compound  space group  system  theory  remark  (0/−) level relative to the valence band maximum [eV]
ordered Ge₀.₃₁₂₅Si₀.₆₈₇₅  P1  substitutional Sb impurity at the Ge site  ML-r²SCAN with HSE06 band edges  further charges may be stable  1.30
cubic V₂HfO₇  Pa3̄  substitutional Ta impurity at the Hf site  ML-r²SCAN with HSE06 band edges  further charges may be stable  4.04